{"compound": "LaInS3", "space_group": "Pnma", "method": "ML-DFT (r2SCAN)", "estimated direct band gap [eV]": 1.7}
{"compound": "GdTaO4", "space_group": "Pbca", "method": "ML-hybrid DFT (HSE06)", "estimated direct band gap [eV]": 5.4}
{"compound": "orthorhombic gold sulfide (Au2S3)", "space_group": "Pnma", "method": "ML-r²SCAN+rVV10", "estimated direct band gap [eV]": 0.9}
{"compound": "K2TaCl6", "space_group": "I4/mmm", "method": "ML-hybrid DFT (HSE06)", "estimated direct band gap [eV]": 1.4}
{"compound": "monoclinic rubidium zinc bromide (RbZnBr3)", "space_group": "C2/m", "method": "ML-hybrid DFT (HSE06)", "estimated direct band gap [eV]": 4.8}
{"compound": "RbMo4S8", "space_group": "C2", "method": "ML-DFT (r2SCAN)", "estimated direct band gap [eV]": 0.7}
{"compound": "monoclinic SiP2Se7", "space_group": "P2/c", "method": "ML-r²SCAN+rVV10", "estimated direct band gap [eV]": 1.7}
{"compound": "rhombohedral BSiSe", "space_group": "R-3m", "method": "ML-DFT (r2SCAN)", "estimated direct band gap [eV]": 2.0}
{"compound": "tetragonal magnesium osmium oxide (MgOsO4)", "space_group": "I41/a", "method": "ML-DFT (r2SCAN)", "estimated direct band gap [eV]": 0.6}
{"compound": "orthorhombic potassium fluoride (KF2)", "space_group": "Pbca", "method": "ML-GW (G₀W₀@r²SCAN)", "estimated direct band gap [eV]": 6.6}
{"compound": "trigonal Na8Sr2Re3S24As3", "space_group": "P3", "method": "ML-hybrid DFT (HSE06)", "estimated direct band gap [eV]": 2.7}
{"compound": "Na4HgSb2", "space_group": "R-3m", "method": "ML-hybrid DFT (HSE06)", "estimated direct band gap [eV]": 1.5}